Nominal ML-estimated highest phonon frequency of Rb₄CsGePt₂Cl₁₅: 330 cm⁻¹

Nominal ML-estimated highest phonon frequency of HoGaO3: 710 cm⁻¹

Nominal ML-estimated highest phonon frequency of GeH2F6: 2000 cm⁻¹